Values estimated by a neural network for possibly hypothetical materials (not simulated directly)

Compound	Space group	Case	Functional	Remark	(-/0) defect level above the top of the valence band [eV]
tetragonal thorium nitride iodide (ThNI)	P4/nmm, tetragonal	I vacancy defect (v_I)	ML-DD-RSH-CAM	further charges may be stable	4.0